# Estimates from a network trained on simulations for known or invented materials

ML-r2SCAN gives MgSe3Si in Pm-3m an interband contribution to ε_2 at 5 eV of 6.8. ML-r2SCAN predicts that BeSbAsO6 in P-31c, #163 has a m_e* (∥ ab) of 0.3 m_e.